Estimated by a model fitted to DFT

We ran estimated r2SCAN+rVV10 on a Pt₂Si₃ (0001)/tetragonal yttrium disilicide (001) junction and found that its W_sep is 2.5 J m-2. We ran estimated r2SCAN+rVV10 on a Mo₃Ga (110)/Ag₂BaSnSe₄ (001) junction (remark: this method failed a lab check: work of separation) and found that its W_sep is 2.6 J m-2. We ran estimated r2SCAN+rVV10 on P63/mmc Zr2InN(10-10) on P-6m2 GaSe(0001) (remark: this method failed a lab check: work of separation) and found that its W_sep is 0.6 J m-2. When a barium (110)/Ti-ended 211 MAX-type Ti₂AlN (0001) stack is calculated with estimated r2SCAN+rVV10 (remark: this method has passed no lab check, and failed one on pairs that react), the W_sep is 2 J m-2. We ran estimated r2SCAN+rVV10 on AgMg(110) on ReB2(11−20) (rhenium diboride structure) (remark: this method has passed no lab check, and failed one on pairs that react) and found that its W_sep is 3 J m-2. When P4/mmm BaNb7O9(001) on I4/mmm Ca2ZnN2(001) is calculated with estimated r2SCAN+rVV10 (remark: this method failed a lab check: work of separation), the W_sep is 1.3 J m-2. When a pentavanadium trisilicide (110)/tantalum arsenide (001) junction is calculated with estimated r2SCAN+rVV10, the W_sep is 4.9 J m-2. When a nickel carbide (101̄4)/silver metagermanate (001) junction is calculated with estimated r2SCAN+rVV10 (remark: this method failed a lab check: work of separation), the W_sep is 3 J m-2. We ran estimated r2SCAN+rVV10 on a palladium sulfide (101)/YNiSb (110) junction and found that its W_sep is 2.4 J m-2. When Im-3m Na(110) on P42/mnm IrO2(101) is calculated with estimated r2SCAN+rVV10, the W_sep is 2.3 J m-2. When Pm-3m ScRh3(100) on Fm-3m VH2(110) is calculated with estimated r2SCAN+rVV10, the W_sep is 3.9 J m-2. We ran estimated r2SCAN+rVV10 on an iron (100)/Mo₃Ga (100) junction and found that its W_sep is 4.3 J m-2. We ran estimated r2SCAN+rVV10 on P63mc CdSe(11-20) on Fd-3m C(110) and found that its W_sep is 1.2 J m-2. When P63/mmc Nb2GaC(0001) on I41/amd HfSiO4(101) is calculated with estimated r2SCAN+rVV10 (remark: this method failed a lab check: work of separation), the W_sep is 1.9 J m-2. When a Mg₃NF₃ (100)/cadmium silicon arsenide (101) junction is calculated with estimated r2SCAN+rVV10, the W_sep is 0.4 J m-2. We ran estimated r2SCAN+rVV10 on a platinum(II) sulfide (100)/yttrium orthovanadate (100) junction and found that its W_sep is 0.6 J m-2. We ran estimated r2SCAN+rVV10 on a strontium chloride (111)/calcium fluoride (111) junction and found that its W_sep is 0.4 J m-2. We ran estimated r2SCAN+rVV10 on Fm-3m Al(110) on Pna21 ZnCl2(100) (remark: this method failed a lab check: work of separation) and found that its W_sep is 0.7 J m-2. When Pnma Cr3C2(001) on Pm-3m ScAl3(100) is calculated with estimated r2SCAN+rVV10, the W_sep is 3.7 J m-2. We ran estimated r2SCAN+rVV10 on a Nb₅Ge₃ (110)/zinc (101̄0) junction and found that its W_sep is 3.1 J m-2. When Pm-3m RuAl(110) on Fm-3m MgO(100) is calculated with estimated r2SCAN+rVV10 (remark: this method failed a lab check: work of separation), the W_sep is 1.1 J m-2. When a hexagonal niobium nitride (101̄2)/tantalum diboride (101̄1) junction is calculated with estimated r2SCAN+rVV10, the W_sep is 3.6 J m-2. We ran estimated r2SCAN+rVV10 on a Zr₅Si₃ (0001)/gallium arsenide (111)B junction (remark: this method failed a lab check: work of separation) and found that its W_sep is 2.8 J m-2. We ran estimated r2SCAN+rVV10 on Fm-3m Au(100) on R32 Ni3S2(10-11) and found that its W_sep is 1.6 J m-2. We ran estimated r2SCAN+rVV10 on a palladium silicide (101̄0)/tetragonal hafnium oxide (101) junction (remark: this method failed a lab check: work of separation) and found that its W_sep is 1.5 J m-2. We ran estimated r2SCAN+rVV10 on a cadmium (0001)/alumina (011̄2) (corundum type) stack (remark: this method failed a lab check: a work of adhesion's change between two substrates) and found that its W_sep is 0.6 J m-2. When a titanium aluminum carbide 312 (0001)/hafnium silicate (101) junction is calculated with estimated r2SCAN+rVV10 (remark: this method failed a lab check: work of separation), the W_sep is 2.1 J m-2. When a molybdenum diphosphide (010)/sodium nitrate (101̄4) junction is calculated with estimated r2SCAN+rVV10 (remark: this method failed a lab check: work of separation), the W_sep is 0.3 J m-2. We ran estimated r2SCAN+rVV10 on Pm-3m TmTl(110) on Im-3m Nb(110) and found that its W_sep is 2.8 J m-2. When a barium hexafluorogermanate (101̄0)/tetragonal hafnium oxide (001) junction is calculated with estimated r2SCAN+rVV10, the W_sep is 0.4 J m-2. We ran estimated r2SCAN+rVV10 on a magnesium silicon arsenide (100)/titanium disulfide (0001) junction and found that its W_sep is 0.8 J m-2. We ran estimated r2SCAN+rVV10 on a dimolybdenum carbide (010)/dysprosium chloride (010) junction (remark: this method failed a lab check: work of separation) and found that its W_sep is 1 J m-2.